Neural-network predictions for known or invented materials (not first-principles results)

Within ML-r2SCAN, Pd3Zn2As (space group R-3m, #166) is found to have an elastic constant (C12) of 105 GPa.

Within ML-r2SCAN, Ba4TiNb3O12 (space group Im-3m) is found to have a plasmonic quality −ε1/ε2 at 633 nm of 0.36.

glassy Al-Zn-O (cation ratio Al:Zn = 86:14) was studied in ML-r²SCAN+rVV10 (remark: a learned potential made the glass), where its mean bond length equals 1.828 Å.

MnMg2N3 (space group P-1, #2) was studied in ML-r²SCAN shifted to the HSE06 gap, where its birefringence at 589 nm equals 1.10.

PaCa2K3O6 (space group C2/m, #12) was studied in ML-r²SCAN shifted to the HSE06 gap, where its refractive index at 589 nm equals 1.79.

NaUO5 (space group Pbcm, #57) was studied in ML-r²SCAN+U, where its vibrational free energy (298 K) equals 23 meV/atom.

glassy IZO (Zn:In = 51:49) was studied in ML-r²SCAN+rVV10 (remark: a learned potential made the glass), where its mean coordination of the cations equals 4.84.

BaSi6 on InAlAs2(110) was studied in ML-r²SCAN with HSE06 band edges (remark: this method failed a lab check), where its hole barrier equals 0.95 eV.

Ga6Mn8Ag3 (space group Fmmm, #69) was studied in ML-r2SCAN, where its reflectance (450 nm) equals 51.1 %.

RbBaNbS4 (space group P21/m) was studied in ML-r²SCAN+rVV10, where its vibrational free energy (1000 K) equals -432 meV/atom.

Within ML-r²SCAN+rVV10, BiCa2KCl8 (space group P2/m, #10) is found to have a cohesive energy of 3.71 eV/atom.

the yttrium oxyorthogermanate (20-1)/barium stannate (100) heterojunction was studied in ML-r²SCAN+rVV10 with HSE06 band edges, where its conduction offset (film less substrate) equals 3.23 eV.

Within ML-r²SCAN+rVV10, GaIn3Sb4 (space group P-43m, #215) is found to have a cohesive energy of 2.94 eV/atom.

Within ML-r2SCAN, CoLa6Ge2 (space group Immm, #71) is found to have a spin polarisation of current of 4 %.

Ru3Cu2Fe3ZnHf3 (space group Pnma, #62) was studied in ML-r2SCAN, where its Young's modulus equals 200 GPa.

OsSr2O4 (space group Fddd, #70) was studied in ML-r2SCAN, where its hydrostatic bulk modulus equals 102 GPa.

MgSe (space group Cmmm) was studied in ML-DD-r²SCANH with spin-orbit coupling, where its excess of the least direct gap over the band gap by DD-r2SCANH equals 0.033 eV.

InPO4 (space group I4_1/a, #88) was studied in ML-r2SCAN, where its hole mass (in the ab plane) equals 3.6 m_e.

MnNiRhGe (space group F-43m) was studied in ML-r2SCAN, where its spin polarisation of current equals 58 %.

RhNiCo3Ga5Ca (space group P-3m1, #164) was studied in ML-r2SCAN, where its width of hyperbolic range equals 0.000 eV.

Be2La3P4N11 (space group P4bm, #100) was studied in ML-PBE0, where its predicted least direct gap equals 4.65 eV.

Within ML-r2SCAN, Pt3Pd3V2 (space group Pmmm, #47) is found to have a states at Fermi level with spin-orbit coupling of 0.96 per eV per atom.

Gd3Sc5O12 (space group P2_1/m, #11) was studied in ML-HSE06, where its predicted least direct gap equals 5.26 eV.

LaMnCoC2 (space group I-4m2) was studied in ML-r2SCAN, where its elastic constant (C12) equals 119 GPa.